Neural-network predictions (not first-principles results):

We ran ML-hybrid DFT (HSE06) on LaY2Pd9 (space group P4/mmm) and found that its estimated VBM–CBM gap is 0.00 eV.
When Sr₂TiO₄ (space group Pnma) is calculated with ML-hybrid DFT (HSE06), the estimated VBM–CBM gap is 5.67 eV.
When K₃GaSe₃ (space group P2₁/c) is calculated with ML-DD-r²SCANH with spin-orbit coupling, the estimated VBM–CBM gap is 4.28 eV.
We ran ML-hybrid DFT (HSE06) on NaGaCl₄ (space group P2₁/c) and found that its estimated VBM–CBM gap is 6.03 eV.
We ran ML-hybrid DFT (HSE06) on Ag₃Br₂F (space group I4/mmm) and found that its estimated VBM–CBM gap is 1.73 eV.
When MgCr6OsPt5 (space group C2/m) is calculated with ML-hybrid DFT (HSE06), the estimated VBM–CBM gap is 0.00 eV.
We ran ML-hybrid DFT (HSE06) on NaPt₃BO₈ (space group P2₁) and found that its estimated VBM–CBM gap is 2.31 eV.
When Ta₂In₃Cu₃B₂S₁₁ (space group C2/c) is calculated with ML-evGW0, the estimated VBM–CBM gap is 2.25 eV.
We ran ML-HSE06 with spin-orbit coupling on YLuAgS₄ (space group C2/c) and found that its estimated VBM–CBM gap is 0.14 eV.
When RbTaMoO₆ (space group Imma) is calculated with ML-hybrid DFT (HSE06), the estimated VBM–CBM gap is 3.55 eV.
When C₄H₉O₃ReS (space group P2₁2₁2₁) is calculated with ML-hybrid DFT (HSE06), the estimated VBM–CBM gap is 3.70 eV.
When YAuSe₂ (space group C2/c) is calculated with ML-hybrid DFT (HSE06), the estimated VBM–CBM gap is 2.01 eV.
We ran ML-hybrid DFT (HSE06) on K₄LiLuHfH₁₂ (space group P1) and found that its estimated VBM–CBM gap is 3.85 eV.
We ran ML-hybrid DFT (HSE06) on Ni₂SnIr₁₂ (space group I4/m) and found that its estimated VBM–CBM gap is 0.00 eV.
We ran ML-hybrid DFT (HSE06) on Co₂Pd (space group Cmcm) and found that its estimated VBM–CBM gap is 0.00 eV.
We ran ML-hybrid DFT (HSE06) on SrCu₃O₄ (space group Pm3̄n) and found that its estimated VBM–CBM gap is 2.26 eV.
We ran ML-hybrid DFT (HSE06) on RbNaMgP₂O₇ (space group Cmc2₁) and found that its estimated VBM–CBM gap is 6.49 eV.
We ran ML-hybrid DFT (HSE06) on CsRu₃O₆ (space group P2₁/m) and found that its estimated VBM–CBM gap is 0.73 eV.
When NbY₅ (space group Cmcm) is calculated with ML-hybrid DFT (HSE06), the estimated VBM–CBM gap is 0.00 eV.
When NaAgIrF6 (space group P-31c) is calculated with ML-hybrid DFT (HSE06), the estimated VBM–CBM gap is 1.61 eV.
We ran ML-hybrid DFT (HSE06) on AcInSe₂ (space group I4₁/amd) and found that its estimated VBM–CBM gap is 0.98 eV.
When Nb₂(NO₄)₃ (space group Pbcn) is calculated with ML-hybrid DFT (HSE06), the estimated VBM–CBM gap is 0.10 eV.
When Cu5As2P3Au10S20 (space group P1) is calculated with ML-hybrid DFT (HSE06), the estimated VBM–CBM gap is 1.41 eV.
We ran ML-hybrid DFT (HSE06) on Ca₂Al(SO₄)₂ClF₂·4H₂O (space group I4/m) and found that its estimated VBM–CBM gap is 7.25 eV.